ML estimates for materials that may not exist (not calculations)

formula; method; remark; refractive index n at λ = 633 nm
amorphous Sn60In17Zr17Ga6 oxide; ML-r2SCAN with HSE06's shift; "a learned potential made the glass; this method failed a lab check"; 2.074
amorphous Si0.56Al0.44OxNy (N/(N+O) = 0.48); ML-r2SCAN with HSE06's shift; "a learned potential made the glass; this method failed a lab check"; 1.819